# Output of a DFT surrogate for real and hypothetical materials (not simulated directly)

At the ML model of a dielectric-dependent hybrid with spin–orbit coupling level, the junction between β-In₀.₅Ga₁.₅O₃ and β-Ga₂O₃, coherently strained to (010)-oriented β-Ga₂O₃ (remark: this method failed a lab check) shows a conduction band offset of β-Ga₂O₃ with respect to β-In₀.₅Ga₁.₅O₃ of 0.50 eV.
At the ML-r2SCAN level, the (001) surface of Sn₃Zn₂ (space group I4₁md) shows a vacuum work function of 4.31 eV.
According to ML-r²SCAN with HSE06's shift, amorphous Bi50S50 oxide (remark: a learned potential made the glass; this method failed a lab check) has an estimated band gap energy by the Tauc method of 4.41 eV.
According to ML-r²SCAN+rVV10, Th₇Y₈ (space group P1̄) has a formation energy from the elements of 0.04 eV/atom.
At the ML-r2SCAN level, v_In (q = 0) in Zr₅In₃Co₃SiSb₂Pd₄ (space group Imm2) (In-rich chemical potentials) shows an E_form of 2.95 eV.
According to ML-r²SCAN with HSE06 band edges, a Ni₃B contact to α-Ga₂O₃(112̄0) (remark: this method failed a lab check) has a φBn of 0.58 eV.
At the ML-r2SCAN level, a-Al₂O₃ covered by crystalline Ru₃W (remark: a learned potential made the glass) shows a rigid work of separation of 1.84 J/m².
According to ML-r2SCAN, CsRbHf₆O₁₃ (space group Cm) has a bulk modulus K of 110 GPa.
According to ML-r2SCAN, Mg₆AlGe (space group C2) has a shear modulus of 22.4 GPa.
According to ML-r2SCAN, the (100) surface of Zr₂CuAu (space group Pmma) has a vacuum work function of 4.03 eV.
According to ML-r2SCAN, Ca8TeSe7 (space group F-43m) (at 300 K) has an isotopically pure κph of 4.0 W/(m·K).
According to ML-r²SCAN+U+rVV10 and HSE06, cubic cesium manganese trichloride has a static dielectric constant κ of 8.0.
At the ML-RPBE level, the (001) surface of YV5Si (space group P4/mmm) shows a RPBE adsorption energy of H of -0.71 eV.
According to ML-r2SCAN, Mn₃NiRh₂As₃ (space group P3m1) has a bulk modulus K of 129 GPa.
At the ML-HSE06 level, the (0001) surface of SrGa₂Ge₂O₈ (space group P3̄) (from the bulk band edges) shows an E_vac − E_VBM of 6.48 eV.
At the ML-r2SCAN level, ZrNi2Pt (space group P4/mmm) shows a bulk modulus K of 206 GPa.